Estimated by a model fitted to DFT

CoPt(001) [P4/mmm] covered by TiTe2(0001) [P-3m1] by estimated r2SCAN+rVV10 => work of separation 1.48 J/m²
R32 Ni3S2(01-12) on R-3m KYS2(0001) by estimated r2SCAN+rVV10 (remark: this method failed a lab check: work of separation) => work of separation 0.46 J/m²
Os(0001) on top of CaTiO3(001) by estimated r2SCAN+rVV10 (remark: this method failed a lab check: a work of adhesion's change between two substrates) => work of separation 1.51 J/m²
P4/nmm LaOCl(001) on P63/mmc Al5C3N(0001) by estimated r2SCAN+rVV10 => work of separation 0.3 J/m²
YGe3(021) [Cmcm] covered by Rh2P(110) [Fm-3m] by estimated r2SCAN+rVV10 => work of separation 2.75 J/m²
PtSi(011) [Pnma] covered by NiTe2(0001) [P-3m1] by estimated r2SCAN+rVV10 => work of separation 1.12 J/m²
Pm-3m TmIn3(110) on Fm-3m ScB12(110) by estimated r2SCAN+rVV10 => work of separation 2.61 J/m²
Pt(100) [Fm-3m] covered by YGe3(010) [Cmcm] by estimated r2SCAN+rVV10 => work of separation 4.83 J/m²
CaAgP(0001) [P-62m] covered by Ge(111) [Fd-3m] by estimated r2SCAN+rVV10 => work of separation 1.25 J/m²
LuNiSb(100) [F-43m] covered by ScAl3(100) [Pm-3m] by estimated r2SCAN+rVV10 (remark: this method failed a lab check: work of separation) => work of separation 2.52 J/m²
Pnma PtGe(001) on R-3m NaHF2(01-12) by estimated r2SCAN+rVV10 (remark: this method failed a lab check: work of separation) => work of separation 0.3 J/m²
BaF2(110) [Fm-3m] covered by Ni3Ge(100) [Pm-3m] by estimated r2SCAN+rVV10 (remark: this method failed a lab check: work of separation) => work of separation 0.6 J/m²